Pd₂As on top of AlP (001) by ML-r²SCAN with HSE06 band edges (remark: this method failed a lab check) => Schottky barrier to the conduction band 0.9 eV
Nb₂Se₃ on top of F-terminated diamond (001) by ML-r²SCAN with HSE06 band edges (remark: this method failed a lab check) => Schottky barrier to the conduction band 1.1 eV
ScNi₂Ga on top of Si (111), with interfacial Y by ML-r²SCAN with HSE06 band edges (remark: this method failed a lab check) => Schottky barrier to the conduction band 0.2 eV
V₅Si₃ on top of 4H-SiC (0001) by ML-r²SCAN with HSE06 band edges (remark: this method failed a lab check) => Schottky barrier to the conduction band 1.2 eV